Surrogate-model predictions

Calculations on diffusion of calcium-site germanium via calcium vacancies in fluorite-type CaF$_{2}$ (space group Fm-3m) (net charge 0) with estimated HSE06 yield a migration barrier of 1.91 eV. With ML-predicted HSE06, we obtain for the C$_{i}$–Ta$_{Ga}$ center in zinc blende GaAs (remark: shallow levels aren't counted) a (0/-1) charge transition level above the VBM of 1.2 eV. Calculations on the F$_{N}$–As$_{B}$ center in zinc blende BN with estimated HSE06 (remark: shallow levels aren't counted) yield a (+2/+1) charge transition level above the VBM of 3.03 eV. With ML-predicted HSE06, we obtain for the O$_{i}$–F$_{i}$ center in monoclinic ZrO$_{2}$ (space group P2$_{1}$/c) (remark: shallow levels aren't counted) a (+1/-1) charge transition level above the VBM of 1.48 eV. With ML-HSE06, we obtain for the Te$_{As}$–N$_{As}$ center in CuAu-type InGaAs$_{2}$ (an ordered alloy) an association energy (energy cost of separating the pair) for E$_{F}$ at midgap of 0.1 eV. Calculations on the C$_{i}$–Be$_{i}$ center in theta-Al$_{2}$O$_{3}$ with ML-HSE06 (remark: shallow levels aren't counted) yield a (+3/+2) charge transition level below the CBM of 4.96 eV. With surrogate HSE06, we obtain for the Ta$_{Zn}$–Li$_{Zn}$ center in wurtzite ZnO (space group P6$_{3}$mc) (remark: shallow levels aren't counted) a (+2/+1) charge transition level above the VBM of 2.2 eV. Calculations on the Sc$_{In}$–P$_{In}$ center in zinc blende InP with ML-predicted HSE06 (remark: shallow levels aren't counted) yield a (+2/+1) charge transition level above the VBM of 0.94 eV. Calculations on the Sb$_{Zn}$–Al$_{Zn}$ center in cubic ZnS with surrogate HSE06 (remark: shallow levels aren't counted) yield a (+2/+1) charge transition level above the VBM of 2.04 eV. Calculations on the Va$_{N}$–S$_{N}$ center in hexagonal GaN with ML-predicted HSE06 yield an association energy (energy cost of separating the pair) for S$_{N}^{+1}$ + Va$_{N}^{+1}$ ⇌ (S$_{N}$–Va$_{N}$)$^{+2}$ of -0.25 eV. Calculations on the Sr$_{Hf}$–As$_{Hf}$ center in monoclinic HfO$_{2}$ (space group P2$_{1}$/c) with ML-estimated HSE06 (remark: shallow levels aren't counted) yield a (+2/+1) charge transition level below the CBM of 5.41 eV. With ML-estimated HSE06, we obtain for As on Zr's site next to a vacancy of Zr in ZrSiO4 (space group I41/amd) (remark: shallow levels aren't counted) a (0/-1) charge transition level above the VBM of 1.36 eV. Calculations on Fe on Al's site next to a vacancy of N in wurtzite AlN (space group P63mc) with surrogate HSE06 (remark: shallow levels aren't counted) yield a (+1/0) charge transition level above the VBM of 2.17 eV. With ML-estimated HSE06, we obtain for the Nb$_{La}$–C$_{O}$ center in A-La$_{2}$O$_{3}$ (remark: shallow levels aren't counted) a (0/-1) charge transition level above the VBM of 4.16 eV. With estimated HSE06, we obtain for the N$_{i}$–Cl$_{Si}$ center in 4H-SiC an association energy (energy cost of separating the pair) for Cl$_{Si}^{0}$ + N$_{i}^{-1}$ ⇌ (Cl$_{Si}$–N$_{i}$)$^{-1}$ of 2.22 eV. With ML-predicted HSE06, we obtain for O on Ge's site next to Zn on Ge's site in diamond-cubic Ge (space group Fd-3m) (remark: shallow levels aren't counted) a (0/-1) charge transition level above the VBM of 0.71 eV. Calculations on Mo on Ga's site next to a vacancy of O in β-Ga2O3 (space group C2/m) with surrogate HSE06 yield an association energy (energy cost of separating the pair) for E$_{F}$ at the CBM of 0.4 eV. Calculations on As on O's site next to Mg on Si's site in alpha-quartz SiO2 (space group P3221) with estimated HSE06 yield an association energy (energy cost of separating the pair) for As$_{O}^{0}$ + Mg$_{Si}^{-1}$ ⇌ (As$_{O}$–Mg$_{Si}$)$^{-1}$ of 3.33 eV. Calculations on a vanadium interstitial adjacent to zinc on a lattice site in diamond cubic Si with ML-HSE06 yield an association energy (energy cost of separating the pair) for Zn$_{Si}^{-1}$ + vanadium$_{i}^{+1}$ ⇌ (Zn$_{Si}$–vanadium$_{i}$)$^{0}$ of 1.96 eV. With ML-predicted HSE06, we obtain for the Mn$_{i}$–O$_{Te}$ center in cubic ZnTe (space group F-43m) (remark: shallow levels aren't counted) a (+2/+1) charge transition level above the VBM of 0.25 eV. Calculations on the Mg$_{W}$–Cl$_{Se}$ center in 2H-WSe$_{2}$ with ML-estimated HSE06 yield an association energy (energy cost of separating the pair) for Cl$_{Se}^{+1}$ + Mg$_{W}^{-2}$ ⇌ (Cl$_{Se}$–Mg$_{W}$)$^{-1}$ of 1.72 eV. With surrogate HSE06, we obtain for the Na$_{Al}$–N$_{O}$ center in rhombohedral LaAlO$_{3}$ an association energy (energy cost of separating the pair) for N$_{O}^{+3}$ + Na$_{Al}^{0}$ ⇌ (N$_{O}$–Na$_{Al}$)$^{+3}$ of 2.15 eV. Calculations on S on O's site next to Zr on Ti's site in anatase TiO2 (space group I41/amd) with ML-predicted HSE06 yield an association energy (energy cost of separating the pair) for Fermi level at the host's own trapped hole's level of -0.13 eV. With estimated HSE06, we obtain for the Hf$_{Ga}$–Cd$_{Ga}$ center in monoclinic InGaZnO$_{4}$ (space group P2/m) (an ordered alloy) an association energy (energy cost of separating the pair) for E$_{F}$ at the CBM of 0.51 eV. Calculations on the Mg$_{Be}$–K$_{Be}$ center in bromellite (BeO) with ML-predicted HSE06 (remark: shallow levels aren't counted) yield a (+2/+1) charge transition level below the CBM of 9.32 eV. Calculations on the Li$_{i}$–Pd$_{Ge}$ center in zinc blende SiGe (space group F-43m) (an ordered alloy) with ML-predicted HSE06 yield an association energy (energy cost of separating the pair) for neutral defects of 1.11 eV. Calculations on the Ca$_{B}$–As$_{B}$ center in c-BAs with ML-estimated HSE06 yield an association energy (energy cost of separating the pair) for As$_{B}^{+2}$ + Ca$_{B}^{-1}$ ⇌ (As$_{B}$–Ca$_{B}$)$^{+1}$ of 0.95 eV. Calculations on the Nb$_{Zn}$–Al$_{Zn}$ center in zinc blende ZnSe (space group F-43m) with surrogate HSE06 (remark: shallow levels aren't counted) yield a (+2/+1) charge transition level above the VBM of 1.57 eV. Calculations on the N$_{i}$–Mg$_{C}$ center in cubic C (space group Fd-3m) with estimated HSE06 (remark: shallow levels aren't counted) yield a (0/-1) charge transition level above the VBM of 2.85 eV. Calculations on the Y$_{Sn}$–Ta$_{Sn}$ center in α-SnO with surrogate HSE06 yield an association energy (energy cost of separating the pair) for Ta$_{Sn}^{+1}$ + Y$_{Sn}^{+1}$ ⇌ (Ta$_{Sn}$–Y$_{Sn}$)$^{+2}$ of -0.16 eV. Calculations on the H$_{i}$–As$_{Y}$ center in cubic Y$_{2}$O$_{3}$ with ML-estimated HSE06 yield an association energy (energy cost of separating the pair) for As$_{Y}^{+2}$ + H$_{i}^{+1}$ ⇌ (As$_{Y}$–H$_{i}$)$^{+3}$ of 0.27 eV. Calculations on the Na$_{i}$–Mn$_{i}$ center in beta-Si$_{3}$N$_{4}$ with ML-predicted HSE06 (remark: shallow levels aren't counted) yield a (-1/-2) charge transition level above the VBM of 5.62 eV.